Values estimated by a neural network for real and hypothetical materials (not simulated directly).

According to ML-r2SCAN, KSb(PO4)2 in R-3 (at 300 K) has a lattice thermal conductivity of 1.94 W/(m·K).